Calculated results with some random noise added

crystal & symmetry & system & functional & remark & result \\
\hline
trigonal lanthanum sesquioxide & P-3m1, No. 164 & Ru hopping between interstitial positions, hexagonal, doubly positive & approximate HSE06 & If the spin changes on the way, to 2 unpaired electrons, the barrier in r2SCAN could be as low as 2.71 eV; If the spin changes on the way, to 2 unpaired electrons, the barrier in HSE06 could be as low as 2.69 eV & migration barrier (within the (0 0 1) plane) 3.32 eV \\
monoclinic ordered Hf0.5Zr0.5O2 & Pc, No. 7 & Ta-for-Hf substitution adjacent to a Mg-for-Hf substitution (TaHf–MgHf), atomically ordered alloy & approximate HSE06 & - & binding energy (positive if they attract) (Mg_Hf(-2) + Ta_Hf(0) → Mg_Hf–Ta_Hf(-2)) 0.15 eV \\
α-aluminum(III) oxide & - & Al vacancy adjacent to a La-for-Al substitution (VAl–LaAl) & approximate HSE06 & La_Al–v_Al(-3) may not be converged; La_Al–v_Al can rearrange into a lower defect; v_Al can rearrange into a lower defect & binding energy (positive if they attract) (La_Al(0) + v_Al(-3) → La_Al–v_Al(-3)) 0.82 eV \\
wurtzite gallium mononitride & - & O-for-N substitution adjacent to an In-for-Ga substitution (ON–InGa) & approximate HSE06 & - & binding energy (positive if they attract) (Fermi level at the conduction band's bottom) -0.01 eV \\
ferroelectric orthorhombic hafnium(IV) oxide & - & Hf vacancy adjacent to a F-for-O substitution (VHf–FO) & approximate HSE06 & F_O–v_Hf(-5) may not be converged; F_O–v_Hf can rearrange into a lower defect; v_Hf(-4) may not be converged; v_Hf can rearrange into a lower defect & binding energy (positive if they attract) (F_O(-1) + v_Hf(-4) → F_O–v_Hf(-5)) 0.29 eV \\
periclase (magnesium monoxide) & - & O vacancy adjacent to a Ga-for-Mg substitution (VO–GaMg) & approximate HSE06 & - & binding energy (positive if they attract) (Fermi level at the conduction band's bottom) 0.8 eV \\
cubic red copper oxide & Pn-3m, No. 224 & N-for-O substitution (NO) & approximate HSE06 & - & transition level above valence band (0/-1) 0.78 eV \\
ZrO2 & P21/c & La migration by the vacancy mechanism, monoclinic, on Zr's site, paired with a vacancy of Zr, charge -5 & approximate r²SCAN & - & migration barrier (along [0 0 1]) 2.96 eV \\
4H-SiC & P63mc & B on C's site next to interstitial C & approximate HSE06 & B_C–C_i(+1) has rearranged away from the named sites & binding energy (positive if they attract) (Fermi level at mid-gap) 2.87 eV \\
wurtzite AlN & P63mc & Y on Al's site next to interstitial H & approximate HSE06 & - & binding energy (positive if they attract) (between neutral defects) 0.17 eV \\
h-boron nitride & P6_3/mmc, No. 194 & Si-for-B substitution adjacent to a B antisite on the N site (SiB–BN) & approximate HSE06 & - & transition level below conduction band (+1/0) 3.05 eV \\
cubic aluminium arsenide & - & H interstitial adjacent to a C-for-As substitution (H(i)–C(As)) & approximate HSE06 & - & binding energy (positive if they attract) (C_As(-1) + H_i(+1) → C_As–H_i(0)) 1.01 eV \\
cubic yttrium sesquioxide & Ia-3, No. 206 & La hopping between interstitial positions, bixbyite, triply positive & approximate r²SCAN & - & migration barrier (in all three dimensions) 1.75 eV \\
GeO2 & P3121 & Zr migration by the interstitial mechanism, α-quartz, charge +2 & approximate r²SCAN & At the highest saddle the closed shell isn't the lowest electronic state & migration barrier (along [0 0 1]) 2.07 eV \\
zinc-blende GaAs & F-43m & Si on Ga's site next to Te on As's site & approximate HSE06 & - & binding energy (positive if they attract) (Fermi level at the conduction band's bottom) 0.24 eV \\
CdTe & F-43m & N migration by the interstitial mechanism, zinc-blende, charge 0, unpaired electrons: 1 & approximate r²SCAN & The search reached its limit of time before it had tried every likely hop, so a lower path is likelier than usual & migration barrier (in all three dimensions) 0.79 eV \\